Machine-learning estimates, not calculations

compound & space group & case & theory & result \\
\hline
CuAu-type InGaAs2 & - & Mg substitutional on In adjacent to a Ti substitutional on In (MgIn–TiIn), an ordered alloy & ML-predicted HSE06 & binding energy of the complex (energy released on pairing) for Mg_In^-1 + Ti_In^+1 → (Mg_In–Ti_In)^0 0.25 eV \\
alpha-quartz GeO2 & - & Li substitutional on Ge adjacent to a Te substitutional on O (LiGe–TeO) & ML-HSE06 & binding energy of the complex (energy released on pairing) for Li_Ge^-3 + Te_O^0 → (Li_Ge–Te_O)^-3 1.32 eV \\
corundum (Al2O3) & - & Sr substitutional on Al adjacent to an interstitial Li atom (Sr_Al–Li_i) & ML-estimated HSE06 & binding energy of the complex (energy released on pairing) for neutral defects 7.57 eV \\
zinc-blende InP & F-43m & Zr substitutional on In adjacent to a Zr substitutional on In (ZrIn–ZrIn) & ML-predicted HSE06 & binding energy of the complex (energy released on pairing) for Zr_In^+1 + Zr_In^+1 → (Zr_In–Zr_In)^+2 -0.29 eV \\
beta-Ga2O3 & C2/m & C on Ga's site next to N on O's site & estimated HSE06 & binding energy of the complex (energy released on pairing) for Fermi level at the conduction band minimum 1.39 eV \\
o-HfO2 & Pca2_1 & Ag substitutional on Hf adjacent to an Y substitutional on Hf (AgHf–YHf) & ML-HSE06 & binding energy of the complex (energy released on pairing) for Ag_Hf^-2 + Y_Hf^-1 → (Ag_Hf–Y_Hf)^-3 -0.15 eV \\
wurtzite ZnO & P6_3mc & Li substitutional on Zn adjacent to a Lu substitutional on Zn (LiZn–LuZn) & ML-predicted HSE06 & binding energy of the complex (energy released on pairing) for Fermi level in the middle of the gap 0.6 eV \\
zinc-blende GaAs & F-43m & P substitutional on Ga adjacent to an interstitial Li atom (P_Ga–Li_i) & ML-predicted HSE06 & binding energy of the complex (energy released on pairing) for P_Ga^0 + Li_i^+1 → (P_Ga–Li_i)^+1 0.39 eV \\
alpha-quartz SiO2 & - & C substitutional on Si adjacent to a Se substitutional on O (CSi–SeO) & surrogate HSE06 & binding energy of the complex (energy released on pairing) for C_Si^-2 + Se_O^0 → (C_Si–Se_O)^-2 2.1 eV \\
c-BN & - & Ag substitutional on B adjacent to a F substitutional on N (AgB–FN) & ML-predicted HSE06 & binding energy of the complex (energy released on pairing) for Fermi level at the conduction band minimum 2.37 eV \\
wurtzite AlN & P63mc & N on Al's site next to interstitial N & ML-HSE06 & binding energy of the complex (energy released on pairing) for N_Al^-3 + N_i^-1 → (N_Al–N_i)^-4 1.25 eV \\
4H-SiC & P6_3mc & Bi substitutional on C adjacent to an interstitial N atom (Bi_C–N_i) & estimated HSE06 & binding energy of the complex (energy released on pairing) for neutral defects 1.55 eV \\
diamond cubic Si & Fd-3m & F on Si's site next to Sb on Si's site & ML-estimated HSE06 & binding energy of the complex (energy released on pairing) for F_Si^0 + Sb_Si^+1 → (F_Si–Sb_Si)^+1 1.13 eV \\
wurtzite GaN & P63mc & Be on Ga's site next to Hf on Ga's site & ML-estimated HSE06 & binding energy of the complex (energy released on pairing) for neutral defects 3.38 eV \\
hexagonal La2O3 & P-3m1 & Li substitutional on La adjacent to an interstitial Be atom (Li_La–Be_i) & estimated HSE06 & binding energy of the complex (energy released on pairing) for neutral defects 6.91 eV \\
zinc-blende ZnSe & F-43m & Mg on Zn's site next to Zr on Zn's site & ML-HSE06 & binding energy of the complex (energy released on pairing) for Fermi level in the middle of the gap 0.08 eV \\
cubic Y2O3 & Ia-3 & As substitutional on O adjacent to a P substitutional on Y (AsO–PY) & estimated HSE06 & binding energy of the complex (energy released on pairing) for As_O^-1 + P_Y^-2 → (As_O–P_Y)^-3 1.19 eV \\